1. ScHf<sub>2</sub>Te<sub>4</sub> (No. 12): ML-r2SCAN+rVV10 ε″ (interband, 0.75 eV) 18.0